| Compound | Space group | Case | Theory | Remark | Result |
|---|---|---|---|---|---|
| Al5C3N (0001) on a PbZrO3 (100) substrate, lattice match 2 | - | - | ML-r2SCAN+rVV10 | this method failed a lab check | work of separation (WoS) 0.69 J/m² |
| Nd2Mo2O9 | P-1 | Mo vacancy, in the growth that favours it most | ML-r2SCAN with HSE06 band edges | further charges may be stable | formation energy for E_F in the middle of the band gap 6.00 eV |